| Formula | Symmetry | Case | Theory | Remark | Result |
|---|---|---|---|---|---|
| Y2(SeO4)3 | #60 | yttrium on the selenium site (Y_Se) | ML-DD-RSH-CAM | further charges may be stable | (0/1-) CTL above the VBM 5.09 eV |
| Rh in Ta at 550 K | - | - | ML-r2SCAN | - | free energy of grain boundary segregation -0.61 eV |
| In deposited on F-terminated diamond (110) | - | - | ML-r2SCAN | - | interfacial energy per unit area (γ_int) -4.42 J/m² |
| Cd3Bi4As2(10-1) | #2 | - | ML-r2SCAN+rVV10 | - | workfunction 4.12 eV |
| a-Al0.6Si0.32B0.08Ox | - | - | ML-r2SCAN | a learned potential made the glass | DC dielectric constant 6.31 |
| LiAu(NH2)4 | #4 | - | ML-r2SCAN+rVV10 | without LO-TO splitting | highest-frequency Γ mode without LO–TO splitting 3669 cm⁻¹ |
| CsCrP2S7(100) | #5 | - | ML-r2SCAN | - | ionization potential 5.45 eV |
| single-layer HfS2 supported on Mg (10-10) | - | - | ML-r2SCAN+rVV10 | - | unrelaxed work of separation W_sep 0.83 J/m² |
| NaAlTeS | #9 | - | ML-r2SCANh | - | static relative permittivity 7.5 |
| Ba2SnTe3F2 | #62 | - | ML-r2SCAN+rVV10 | - | E_form -2.24 eV/atom |
| La17Sn6RuGa36(2-10) | #1 | - | ML-r2SCAN | - | γ_surf 0.93 J/m² |
| Y4ScN5(001) | #87 | - | ML-r2SCAN | - | γ_surf 1.09 J/m² |